Surrogate-model predictions

Within ML-estimated HSE06, a pair made of the Ni interstitial and the H interstitial (Ni_i–H_i) in 4H-SiC in P6_3mc, No. 186 (remark: shallow levels aren't counted) is found to have a charge-state transition level (+2/+1) referenced to the VBM of 0.03 eV.
Within ML-predicted HSE06, a pair made of the N interstitial and the Li interstitial (N_i–Li_i) in monoclinic HfO2 is found to have an association energy for (Li_i-N_i)^{•••} formed from Li_i^{•} + N_i^{••} (positive = bound) of -0.17 eV.
Cr migration by the interstitial mechanism in SiGe in F-43m (ordered zinc-blende, charge +3) was studied in ML-predicted r2SCAN, where its migration barrier equals 1.25 eV.
Within ML-estimated HSE06, a pair made of the Fe interstitial and substitutional Lu (Fe_i–Lu_C) in C in Fd-3m, No. 227 (remark: shallow levels aren't counted) is found to have a charge-state transition level (0/−1) referenced to the VBM of 4.69 eV.
Interstitial Ge diffusion in zincblende CdTe (4+ charge state) was studied in estimated r2SCAN, where its migration barrier equals 1.21 eV.
O-vacancy-assisted migration of O-site P in anatase TiO2 (1- charge state) was studied in ML-estimated r2SCAN, where its migration barrier equals 2.76 eV.
A pair made of the Co interstitial and an I-for-N substitution (Co_i–I_N) in wurtzite AlN was studied in estimated HSE06, where its association energy for neutral pair from neutral constituents (positive = bound) equals 0.73 eV.
Within estimated HSE06, a pair made of a Ti-for-W substitution and a Si-for-W substitution (Ti_W–Si_W) in 2H-WSe2 (remark: shallow levels aren't counted) is found to have a charge-state transition level (−2/−3) referenced to the VBM of 1.32 eV.